Surrogate-model predictions

ML-r²SCAN+rVV10 gives P63/mmc AlTi4N3(0001) on Pnnm RuAs2(101) (remark: this method failed a lab check: work of separation) a work of separation per unit area of 4.34 J m-2. ML-r²SCAN+rVV10 gives a RuB₂ (110) (Pmmn)/Cr₅B₃ (101) (I4/mcm) junction a work of separation per unit area of 4.65 J m-2. ML-r²SCAN+rVV10 gives a SrPd₂ (111) (Fd3̄m)/YPt₃ (111) (Pm3̄m) junction a work of separation per unit area of 2.89 J m-2. ML-r²SCAN+rVV10 gives a Ca₃BiN (110) (Pm3̄m)/AlN (112̄0) (P6₃mc) junction a work of separation per unit area of 1.29 J m-2. ML-r²SCAN+rVV10 predicts that Fd-3m Ge(110) on I41/a HfGeO4(001) has a work of separation per unit area of 0.53 J m-2. ML-r²SCAN+rVV10 gives Cmcm TaB(111) on R-3c LaAlO3(11-20) (remark: this method failed a lab check: work of separation) a work of separation per unit area of 2.34 J m-2. ML-r²SCAN+rVV10 gives Fm-3m Ag(110) on Ibam SiS2(110) (remark: this method failed a lab check: work of separation) a work of separation per unit area of 0.4 J m-2. ML-r²SCAN+rVV10 gives a Pt₂B (0001) (P6₃/mmc)/AuZn (110) (Pm3̄m) junction a work of separation per unit area of 3.44 J m-2.